# Approximate values from a learned model

W4CoAg5 [C2/m]; ML-DFT (r2SCAN); enthalpy of formation: 0.2 eV per atom
C2/m Pt3Si(11-1) on Pnma PtGe(011); ML-r²SCAN+rVV10 (remark: this method failed a lab check); work per unit area to separate the interface into two free surfaces: 2.6 J/m2
DyKS₂ [R3̄m, no. 166], magnesium dopant on a dysprosium site (Mg_Dy); ML-r²SCAN+rVV10 with HSE06 band edges (remark: further charges may be stable; 4f levels left out); trap level Et − Ev (0/-): 0.6 eV
La3Ga5Co4Ge3 [P-62m]; ML-DFT (r2SCAN); predicted band gap: 0.0 eV